Estimates, from a fitted model

For each compound: ML-estimated thermal conductivity [W/(m K)]; ML-estimated tensile modulus [GPa]
Cs2TbAgSe4 is 0.53 32
Er2Tm2Fe2C6O21 is 3.36 120
KNa2B6BrO10 is 2.23 75
Al0.99Fe0.01F3 is 11.5 120
Al0.52In0.48As is 8.0 90
MnS3 is 3.10 75
CrOF is 8.3 180
CaSbNi is 21.8 90
Mn3V2O6 is 5.2 130
AgPSe2 is 0.76 38
Cu3NbS3.82Se0.18 is 3.54 63
Er2Yb2Ho0.16Tb1.84Si6O21 is 3.81 190
La0.1Pr1.9RhO4 is 2.18 160
Eu3Fe5Pd12 is 22.2 130
SbO is 3.54 59
Sc0.9Y0.1N is 10.7 370
Rb2Zn5B6TeO14 is 2.44 71
Eu0.97OSm0.03 is 2.30 140
MgZnS2 is 6.8 68
B0.3Al0.7P is 26.7 150
Fe2.397Cu0.5292Ag0.0588O4 is 5.9 160
Sc0.93Y0.07NdO3 is 2.90 220
BeAl1.99Cr0.01O4 is 31.2 400
NaBiTeO is 0.95 44
CaH4S0.92Se0.08O6 is 1.19 40
Eu3TlSe6 is 0.84 51
CsSn2I5 is 0.368 18
Li2Nd3Sb5S13 is 0.72 54
TlSbS3 is 0.77 33
Ca3Gd6Ga2O15 is 1.85 160
Na3Lu3Au4W6O30 is 1.89 100
Sr3Bi2Te6 is 0.75 49